Approximate values from a learned model (not calculations):

Calculations on Ga₂AlAsSe₃ [#8] with ML-r2SCAN+rVV10 and r2SCAN yield a maximum piezoelectric energy-harvesting figure of merit (FOM) of 0.25 GPa. With ML-r2SCAN, we obtain for TbN [#160] a maximum piezoelectric energy-harvesting figure of merit (FOM) of 11.11 GPa. With ML-r2SCAN, we obtain for Na₅Gd₄Si₄O₁₆F [#82] a maximum piezoelectric energy-harvesting figure of merit (FOM) of 0.83 GPa. With ML-r2SCAN+rVV10 and r2SCAN, we obtain for Hg₃BeS₄ [#215] a maximum piezoelectric energy-harvesting figure of merit (FOM) of 3.34 GPa. Calculations on H₂SnTeS₂ [#44] with ML-r2SCAN+rVV10 and r2SCAN yield a maximum piezoelectric energy-harvesting figure of merit (FOM) of 1.05 GPa. With ML-r2SCAN+rVV10 and r2SCAN, we obtain for Zn2Ga4Se6SO [P1] a maximum piezoelectric energy-harvesting figure of merit (FOM) of 0.35 GPa. With ML-r2SCAN+rVV10 and r2SCAN, we obtain for GeHNaN2 [P212121] a maximum piezoelectric energy-harvesting figure of merit (FOM) of 0.82 GPa. Calculations on CoFe₃(AsO₄)(SO₄)(OH)₆ [#160] with ML-r2SCAN+U and HSE06 yield a maximum piezoelectric energy-harvesting figure of merit (FOM) of 0.68 GPa. With ML-r2SCAN+rVV10 and r2SCAN, we obtain for GaPSe2Mg2 [C2] a maximum piezoelectric energy-harvesting figure of merit (FOM) of 0.75 GPa. With ML-r2SCAN, we obtain for CsVO₂N₂H₄ [#96] a maximum piezoelectric energy-harvesting figure of merit (FOM) of 0.03 GPa. Calculations on LiGe₃AsTe₅ [#160] with ML-r2SCAN+rVV10 and r2SCAN yield a maximum piezoelectric energy-harvesting figure of merit (FOM) of 5.76 GPa. With ML-r2SCAN and HSE06, we obtain for CsAsSb₂S₇ [#89] a maximum piezoelectric energy-harvesting figure of merit (FOM) of 0.39 GPa. With ML-r2SCAN+rVV10 and r2SCAN, we obtain for BeZnTe₂ [#31] a maximum piezoelectric energy-harvesting figure of merit (FOM) of 0.19 GPa. Calculations on Zn₉CdBi₂Te₇Se₆ [#4] with ML-r2SCAN yield a maximum piezoelectric energy-harvesting figure of merit (FOM) of 0.11 GPa. With ML-r2SCAN, we obtain for ordered Mg₀.₅Zn₀.₅SiAs₂ [#82] a maximum piezoelectric energy-harvesting figure of merit (FOM) of 0.08 GPa. Calculations on ordered K₀.₅Rb₀.₅SrNb₂O₆F [#38] with ML-r2SCAN yield a maximum piezoelectric energy-harvesting figure of merit (FOM) of 6.98 GPa. With ML-r2SCAN+rVV10 and r2SCAN, we obtain for Ca₂ZnSb₂ [#36] a maximum piezoelectric energy-harvesting figure of merit (FOM) of 12.15 GPa. With ML-r2SCAN, we obtain for BaNaS2 [P212121] a maximum piezoelectric energy-harvesting figure of merit (FOM) of 0.13 GPa. Calculations on YInS3 [Cmc21] with ML-r2SCAN+rVV10 and r2SCAN yield a maximum piezoelectric energy-harvesting figure of merit (FOM) of 0.90 GPa. Calculations on Zn2TeSe [P3m1] with ML-r2SCAN+rVV10 and r2SCAN yield a maximum piezoelectric energy-harvesting figure of merit (FOM) of 0.10 GPa. With ML-PBEsol+U, we obtain for Sc2CrBO6 [R3] a maximum piezoelectric energy-harvesting figure of merit (FOM) of 5.69 GPa. With ML-r2SCAN, we obtain for KZn₂(BO₃)I₂ [#155] a maximum piezoelectric energy-harvesting figure of merit (FOM) of 0.25 GPa. With ML-r2SCAN, we obtain for ordered Ga₀.₈₇₅In₀.₁₂₅P [#216] a maximum piezoelectric energy-harvesting figure of merit (FOM) of 0.20 GPa. Calculations on MnSc₂SiO₆ [#146] with ML-r2SCAN+U and HSE06 yield a maximum piezoelectric energy-harvesting figure of merit (FOM) of 5.18 GPa. Calculations on BaSbAsO6 [P312] with ML-r2SCAN yield a maximum piezoelectric energy-harvesting figure of merit (FOM) of 1.44 GPa. With ML-r2SCAN+U and HSE06, we obtain for KBeBO3 [P-6] a maximum piezoelectric energy-harvesting figure of merit (FOM) of 0.39 GPa. Calculations on NaMgZnBeScSe5 [R3m] with ML-r2SCAN+rVV10 and r2SCAN yield a maximum piezoelectric energy-harvesting figure of merit (FOM) of 0.39 GPa. With ML-r2SCAN, we obtain for In₃Sn₃RuSi₂AsO₈ [#146] a maximum piezoelectric energy-harvesting figure of merit (FOM) of 2.75 GPa. With ML-r2SCAN+rVV10 and r2SCAN, we obtain for CdAlAsTe [R3m] a maximum piezoelectric energy-harvesting figure of merit (FOM) of 0.04 GPa. Calculations on Bi₁₁In₅O₂₄ [#5] with ML-r2SCAN and HSE06 yield a maximum piezoelectric energy-harvesting figure of merit (FOM) of 1.53 GPa. Calculations on BeZn₂S₃ [#43] with ML-r2SCAN yield a maximum piezoelectric energy-harvesting figure of merit (FOM) of 0.02 GPa. Calculations on BaGaAsO [#186] with ML-r2SCAN yield a maximum piezoelectric energy-harvesting figure of merit (FOM) of 1.28 GPa.